Properties predicted by machine learning for possibly hypothetical materials (not simulated directly).

According to ML-HSE06, cobalt on the zinc site in trigonal CaZn₂Sb₂ [No. 164] (remark: further charges may be stable) has an acceptor level (0/-) above E_v of 0.22 eV.